Output of a DFT surrogate for materials that may not exist.

Formula  Symmetry  System  Theory  Remark  Result
(010) MnSn2Br6 surface  C2/m, monoclinic  -  ML-r2SCAN+rVV10  -  VBM depth below vacuum 6.2 eV
MnAuHg  P21/m, monoclinic  -  ML-r2SCAN meta-GGA  -  predicted energy band gap 0.0 eV
(001) InCo4CuSnHg2S12 surface  P-1, triclinic  -  ML-r2SCAN meta-GGA  -  VBM depth below vacuum 5.0 eV
YAgS2  P-1, triclinic  substitutional Sr impurity at the Ag site (Sr_Ag), at the allowed chemical potentials that minimize its formation energy  ML-r2SCAN with HSE06 band edges  further charges may be stable  E_form (E_F at midgap) 1.4 eV
TiRu (100) on top of FeAl6 (111)  -  -  ML-r2SCAN+rVV10  this method failed a lab check  separation work 4.7 J/m2
amorphous Hf77Si16Nb7 oxynitride with 12% N  -  -  ML-r2SCAN meta-GGA  a learned potential made the glass  ε_s 18
SrSnO3–La0.5Y0.5Al0.5Sc0.5O3 heterointerface grown on La0.5Bi0.5ScO3(001)  -  -  an ML model of a dielectric-dependent hybrid + SOC  this method failed a lab check  conduction band offset ΔE_c (positive if lower in SrSnO3) 2.7 eV
amorphous niobium germanium silicon oxide (Ge/(Nb+Ge+Si) = 0.29, Si/(Nb+Ge+Si) = 0.27)  -  -  ML-r2SCAN+rVV10  a learned potential made the glass  ρ 3.5 g cm⁻³
(110) ordered ZnSe0.75S0.25 surface  Pmn21, orthorhombic  from the bulk band edges  ML-r2SCAN meta-GGA  -  VBM depth below vacuum 6.0 eV
crystalline Nb3HfC4/amorphous Al2O3 interface, with 2 interfacial O atoms per nm²  -  -  ML-r2SCAN meta-GGA  a learned potential made the glass; this method failed a lab check  gate electrode EWF 5.0 eV
ZrNi2Si2 on CdSe(000-1)  -  -  ML-r2SCAN meta-GGA  -  interfacial energy γ 0.6 J/m2
interface between WNi4 and GaN (10-10)  -  -  ML-r2SCAN with HSE06 band edges  this method failed a lab check  electron barrier height 1.1 eV
LiAuGe2Cl6  R-3  -  ML-r2SCAN meta-GGA  -  r2SCAN electronic dielectric constant 3.4
Mg4GeO5  P42/m, tetragonal  -  ML-r2SCAN, quasi-harmonic to first order  -  r²SCAN orientation-averaged coefficient of linear thermal expansion at 300 K 12 ppm/°C
InxAl1−xSb (x = 0.5625)–InSb heterointerface grown on InSb(001)  -  -  ML-HSE06 + SOC  this method failed a lab check  valence band offset ΔE_v (positive if lower in InSb) -0.1 eV
(100) Lu5Ir4Ge10 surface  P4/mbm, tetragonal  -  ML-r2SCAN meta-GGA  -  E_vac − E_F 4.2 eV
Ba3Al2O6  P-1, triclinic  -  ML-r2SCAN+rVV10  -  modulus of elasticity in shear 30 GPa
Zr2TiGe6N12  P1, triclinic  -  ML-r2SCAN meta-GGA  -  modulus of elasticity in shear 82 GPa
TiCo3Ga2  P4/mmm, tetragonal  -  ML-r2SCAN meta-GGA  -  incompressibility 170 GPa
Li(NH3)BH4  Pnma  C on N's site  ML-r2SCAN+rVV10 with HSE06 band edges  further charges may be stable  (-/0) CTL above the VBM 5.4 eV
Fe3CoB3  Pnma, orthorhombic  -  ML-r2SCAN meta-GGA  -  plasma energy ħω_p 3.1 eV
(111) Mn3N2 surface  Ia-3, cubic  -  ML-r2SCAN+rVV10  -  VBM depth below vacuum 4.1 eV
Pd  Fm-3m, cubic  isolated Ge impurity  ML-r2SCAN meta-GGA  -  solution energy relative to the elemental solute -1.4 eV
Pb (111) in contact with diamond-type C (111)  -  -  ML-r2SCAN+rVV10 with HSE06 band edges  -  electron barrier height 3.8 eV
(010) ordered SnTe0.5Se0.5 surface  Pmc21, orthorhombic  from the bulk band edges  ML-HSE06 hybrid DFT  -  VBM depth below vacuum 4.4 eV
NaRhO2 (0001) covered by KLaO2 (0001)  -  -  ML-r2SCAN+rVV10 with HSE06 band edges  -  valence band offset ΔE_v (positive if lower in NaRhO2) -1.2 eV
V2O5  P-3m1, trigonal  -  ML-r2SCAN+U  -  ΔE_f -2.2 eV atom⁻¹
Au2B2Se3S  Pmn21, orthorhombic  -  ML-HSEsol  without LO-TO splitting  highest-frequency Γ mode without LO–TO splitting 703 cm^-1
KGd2CuMo4O16  P-421m, tetragonal  -  ML-r2SCAN meta-GGA  -  conduction-band effective mass 4 m_0
R-3m Y2C(0001) on Fm-3m SrS(100), fit 2  -  -  ML-r2SCAN+rVV10 with HSE06 band edges  this method failed a lab check  electron barrier height 0.1 eV
B in Ni at 750 K  -  -  ML-r2SCAN meta-GGA  -  Gibbs free energy of grain boundary segregation -1.6 eV
Na6TeO6  P21/c, monoclinic  neutral missing O atom (v_O), O-rich conditions  ML-r2SCAN meta-GGA  -  defect formation enthalpy ΔH_f 3.2 eV